# A fitted model's guesses for possibly hypothetical materials (not calculations)

- Ag$_{3}$Sc [I4/mmm]: ML-r²SCAN estimated band gap 0.00 eV
- Mn$_{8}$MoW$_{3}$ [P3m1]: ML-r²SCAN bulk modulus 143 GPa
- Na$_{3}$O$_{3}$Sb [I-43m], hydrogen interstitial: ML-DD-RSH-CAM (remark: further charges may be stable) transition level above valence band (0/-1) 3.88 eV
- B-doped Ni at 800 K: ML-r²SCAN free energy of segregation to grain boundaries -1.59 eV
- Ag$_{2}$CaLaO$_{4}$ [Pmm2]: ML-r²SCAN plasma frequency 2.48 eV
- Mo$_{3}$NiPt$_{4}$ [I4/mmm]: ML-r²SCAN estimated band gap 0.00 eV
- CaHfO$_{6}$Sr$_{3}$ [R-3c], temperature: 300 K: ML-r²SCAN isotopically pure lattice thermal conductivity 3.9 W/(m K)
- tungsten sulfide selenide [P-6m2]: ML-r2SCAN and r2SCAN+rVV10 electronic permittivity 11.4
- Cu$_{2}$MgY$_{2}$ [P4/mbm]: ML-r²SCAN bulk modulus 66 GPa
- amorphous Zr62Hf28Sb10 oxide: ML-r2SCAN+rVV10 (remark: a learned potential made the glass) formation energy -3.47 eV/atom
- Ti$_{55}$Ta$_{18}$Nb$_{3}$B$_{24}$ metallic glass (at.%): ML-r²SCAN (remark: a learned potential made the glass) density 7.23 g/cm³
- Ta$_{2}$Ni contact to BAs (110): ML-r²SCAN interface energy 1.10 J/m²